Surrogate-model predictions

## β-Mn-type Mo3Al2C(110) deposited on tetragonal W5Si3(110)
ML-predicted r²SCAN+rVV10 results
work of separation: 4.61 J/m²

## TiN(001) on top of YB-ended aluminium diboride-type YB2(11−21)
ML-predicted r²SCAN+rVV10 results
remark: this method has passed no lab check, and failed one on pairs that react
work of separation: 1.67 J/m²

## tetragonal Bi2O2Te(103) deposited on rhombohedral RbSmO2(10-14)
ML-predicted r²SCAN+rVV10 results
work of separation: 0.73 J/m²

## P42/mnm RuO2(100) on P42/mnm MoO2(100)
ML-predicted r²SCAN+rVV10 results
work of separation: 0.81 J/m²

## Ce(001) on SnO(001) (litharge structure)
ML-predicted r²SCAN+rVV10 results
remark: this method failed a lab check: a work of adhesion's change between two substrates
work of separation: 0.92 J/m²

## β′-TaRu(101) deposited on orthorhombic BaSi2O5(100)
ML-predicted r²SCAN+rVV10 results
remark: this method failed a lab check: work of separation
work of separation: 1.08 J/m²

## C15 LuIr2(110) deposited on B2 YAg(110)
ML-predicted r²SCAN+rVV10 results
work of separation: 3.73 J/m²

## hexagonal Y5Ge3(0001) deposited on rhombohedral Ca2AsI(0001)
ML-predicted r²SCAN+rVV10 results
remark: this method failed a lab check: work of separation
work of separation: 0.61 J/m²

## tetragonal MnIr(110) deposited on hexagonal Nd(0001)
ML-predicted r²SCAN+rVV10 results
work of separation: 3.18 J/m²

## hexagonal YCuO2(11-20) deposited on cubic ZnGa2O4(100)
ML-predicted r²SCAN+rVV10 results
work of separation: 1.92 J/m²

## Mo(110) on NiGe(111) (MnP structure)
ML-predicted r²SCAN+rVV10 results
remark: this method has passed no lab check, and failed one on pairs that react
work of separation: 4.13 J/m²

## Pb(001) on top of Sr-ended orthorhombic perovskite-type SrHfO3(010)
ML-predicted r²SCAN+rVV10 results
remark: this method failed a lab check: a work of adhesion's change between two substrates
work of separation: 0.6 J/m²

## hexagonal TaSi2(0001) deposited on hexagonal Nb2GaC(0001)
ML-predicted r²SCAN+rVV10 results
work of separation: 5.15 J/m²

## hexagonal MnAs(10-10) deposited on cubic TiIr3(100)
ML-predicted r²SCAN+rVV10 results
work of separation: 3.37 J/m²

## rhombohedral La4Ti3O12(0001) deposited on perovskite YScO3(110)
ML-predicted r²SCAN+rVV10 results
work of separation: 2.01 J/m²

## Pnma GeS(100) on P-3m1 Ag2BaS2(0001)
ML-predicted r²SCAN+rVV10 results
work of separation: 0.65 J/m²

## Zr(0001) on top of B-ended CuAl2-type Mo2B(001)
ML-predicted r²SCAN+rVV10 results
remark: this method has passed no lab check, and failed one on pairs that react
work of separation: 4.65 J/m²

## rhombohedral BaTiO3(11-20) deposited on defect chalcopyrite ZnIn2Se4(100)
ML-predicted r²SCAN+rVV10 results
work of separation: 0.26 J/m²

## I4/mmm ZrH2(101) on P63/mmc Hf(0001)
ML-predicted r²SCAN+rVV10 results
work of separation: 2.88 J/m²

## tetragonal NbAs(001) deposited on hexagonal TaSi2(10-10)
ML-predicted r²SCAN+rVV10 results
work of separation: 4.33 J/m²

## P63/mmc Ho(0001) on P63/mmc MoTe2(0001)
ML-predicted r²SCAN+rVV10 results
remark: this method failed a lab check: work of separation
work of separation: 1.74 J/m²

## orthorhombic ZrTe5(010) deposited on α-Ta(110)
ML-predicted r²SCAN+rVV10 results
work of separation: 1.88 J/m²

## tetragonal CrO2(100) deposited on cubic InAs(110)
ML-predicted r²SCAN+rVV10 results
remark: this method failed a lab check: work of separation
work of separation: 1.25 J/m²

## tetragonal BaO2(110) deposited on rhombohedral Y6WO12(11-20)
ML-predicted r²SCAN+rVV10 results
work of separation: 1.1 J/m²